Formula & Symmetry & System & Method & Remark & Result \\
\hline
AcFeGe2 & Cmcm & - & ML-r2SCAN meta-GGA & - & phonon-limited resistivity at 300 K 84 μΩ cm \\
amorphous As34Si14Se52 & - & - & an ML model of a learned potential & - & density 3.74 g/cm³ \\
amorphous Si33Ge29Sb26In12 oxide & - & - & ML-r2SCAN+rVV10 & a learned potential made the glass & formation energy -2.05 eV/atom \\
Rb₃Sb(O₂)₄ & I4̄2m & - & ML-r2SCAN meta-GGA & - & static dielectric constant 7.9 \\
Y3Rh4B4C3 & I4/mmm & - & ML-DFT (PBEsol) & - & formation energy -0.62 eV/atom \\
GaN/In₀.₁₂₅Al₀.₇₅Ga₀.₁₂₅N on ZnO(0001) & - & - & ML-HSE06 + spin-orbit coupling & this method failed a lab check & hole barrier from the first layer into the second 0.35 eV \\
P63/mmc Pt2B(10-10) on Pca21 Bi2MoO6(110) & - & - & ML-r2SCAN+rVV10 with HSE06 band edges & this method failed a lab check & electron barrier 0.45 eV \\
PtS2 & R-3m & interstitial Li, in the growth that favours it most & ML-r2SCAN+rVV10 with HSE06 band edges & further charges may be stable & formation energy with Fermi level in mid gap 0.38 eV \\
Sr₃Zr₃Sc₇In₃Se₂₄ & C2/m & - & ML-r2SCAN meta-GGA & - & electronic permittivity by r2SCAN 7.45 \\
1L ZrNCl/RhTe₂ interface & - & - & ML-r2SCAN+rVV10 & - & unrelaxed work of separation 0.22 J/m² \\
NbV4In & F-43m & - & ML-r2SCAN meta-GGA & - & plasma frequency 3.25 eV \\
magnesium indate & Pnma & - & ML-r2SCAN meta-GGA & - & hole mass 2.87 m_e \\